Compound  Space group  Method  Volume per atom [Å3/atom]
RbBeZnGaTe₄  I4̄, No. 82  ML-HSE06+D3  29.1
LaZrAs  P4/mbm, No. 127  ML-DFT-r2SCAN  25.1
ordered Ti₀.₅Hf₂.₅Re₂  R3̄m, No. 166  ML-DFT-r2SCAN  17.9
B12H12Cl2N2Zn  P21/m  ML-r2SCAN+rVV10  10.4
ScZrSn  P4/nmm, No. 129  ML-r2SCAN+rVV10  23.6
Tl₂₁SnSb₇Se₂₂  P2₁3, No. 198  ML-r2SCAN+rVV10  29.9
Sn₄W₃Ca₂  C2/m, No. 12  ML-DFT-r2SCAN  23.2
BaTlInO4  C2/m  ML-r2SCANh  16.0
Sc₂Ni₂Zn  Immm, No. 71  ML-DFT-r2SCAN  15.7
KYCuBiS₄  Cmcm, No. 63  ML-DFT-r2SCAN  23.8
CeHfNb₄N₈  Cm, No. 8  ML-DFT-r2SCAN  12.2
VPd₆Ni₂  C2/m, No. 12  ML-DFT-r2SCAN  13.8
BiTe₂Br₄  P1̄, No. 2  ML-r2SCAN+rVV10  35.2
Tl₂BCr₂Se₆  C2/m, No. 12  ML-DFT-r2SCAN  24.6
Sc₄Nb₄Pt  I4/mmm, No. 139  ML-DFT-r2SCAN  19.8
PbZn₆In₈Se₂₀  I4̄, No. 82  ML-DFT-HSE06  27.4
KGaO2  Pna21  ML-DFT-r2SCAN  15.6
LiBa₂UTe₅  Cmc2₁, No. 36  ML-r2SCAN+rVV10  35.4
Cu₂NbPd  P4/mmm, No. 123  ML-DFT-r2SCAN  13.9
Zr2NiGaIn2  Pm  ML-DFT-r2SCAN  19.7
Ba₄LaAsSe₄  I4/m, No. 87  ML-r2SCAN+rVV10  34.6
CaCuMg₁₁  C2/m, No. 12  ML-DFT-r2SCAN  22.5
Th3SiGe2S12  Pmma  ML-HSE06+D3  22.3
CrIrGe₂  Pna2₁, No. 33  ML-DFT-r2SCAN  15.6